# Surrogate-model predictions for materials that may not exist (not first-principles results)

compound & space group & theory & result \\
\hline
monoclinic Ba5 P8 & C2/m & ML-HSE06 & electronic permittivity 7.91 \\
orthorhombic Mn4 Ni2 O7 Zn1 & I222 & ML-HSE06 & electronic permittivity 4.44 \\
orthorhombic Hf1 Mg1 N2 & Pna2$_{1}$ & ML-r2SCAN & electronic permittivity by r2SCAN 5.23 \\
NiBr2 & R-3m & ML-HSE06 & electronic permittivity 4.23 \\